Estimates, from a fitted model

Columns: ML-estimated band gap [eV]; ML-estimated mean atomic volume [Å³]; ML-estimated highest optical mode frequency [cm⁻¹]; ML-estimated formation energy [eV/atom]
ZnSc12(H5O12)2: 5.61 10.28 2100 -2.92
CsKSe: 2.90 40.2 130 -1.34
EuBiN2O8: 3.03 13.37 1300 -1.18
LaB4W: 0.43 11.57 870 -0.55
CdInAgSe3: 1.51 27.6 220 -0.55
NaCaPSe4: 2.65 26.2 440 -1.05
Li5Te4Ga: 2.07 24.9 360 -0.96
CeGd4P12 [Im-3]: 0.77 20.2 430 -1.07
GeO3Sr2: 3.11 16.73 630 -2.62
SrLiB3S1.5Se4.5: 2.82 23.0 980 -0.83
Rb4Cs2As2PdSe8: 1.57 34.6 310 -0.92
AgPSe2: 1.89 22.3 400 -0.14
Rb2GeCu2S4: 2.59 23.5 400 -0.86
BaHgGeS4: 3.12 26.3 430 -1.04
Ga0.68In1.32Se3: 2.04 27.1 270 -0.71
Ba4P2O9: 6.00 16.16 1000 -3.24
NaEuH3: 1.78 13.93 970 -0.54
Lu3B(SO)3 [No. 2]: 2.71 16.20 1100 -2.79
Li2SiTe4Zn: 1.88 28.3 410 -0.63
Pb4SCl6: 3.13 26.7 270 -1.10
KNdS1.9Se0.1: 3.44 27.6 250 -2.11
P2Cd3(SnS4)2: 2.24 23.2 470 -0.49
P1.97As0.03Pt: 0.61 15.42 500 -0.76
Cs1.6Ag0.4Se: 2.79 44.1 200 -1.16
AlN0.9C0.1: 5.42 10.54 820 -1.50
RbLa(IO3)4: 4.24 16.87 800 -1.06
Ga2SnS5: 2.48 23.3 410 -0.78
SI1.25Re0.75O6: 2.22 17.62 1300 -1.19
KAs3(TeO6)2: 3.98 14.69 930 -1.40
In0.99Ga0.01Sb0.467As0.533 [F-43m]: 0.17 30.7 220 -0.20
CrSnTe3: 0.20 28.8 250 -0.31
InAs0.9Bi0.1: 0.22 28.7 220 -0.25